{"compound": "Ca2Mn2Ge2N", "space_group": "P4/mmm", "system": "neutral N vacancy, N-rich", "method": "ML-DFT-r2SCAN", "ΔEf [eV]": 2.65}
{"compound": "Pd1 Zr1", "space_group": "Pm-3m, no. 221", "system": "V_Pd^0 defect, palladium-rich environment", "method": "ML-DFT-r2SCAN", "ΔEf [eV]": 1.95}
{"compound": "Ag1 S1 Sb1 Te1", "space_group": "C2/m, no. 12", "system": "V_S^0 defect, sulfur-rich environment", "method": "ML-r2SCAN+rVV10", "ΔEf [eV]": 1.51}
{"compound": "Cu15 Ga1", "space_group": "P4/mmm, no. 123", "system": "V_Cu^0 defect, copper-rich environment", "method": "ML-DFT-r2SCAN", "ΔEf [eV]": 0.82}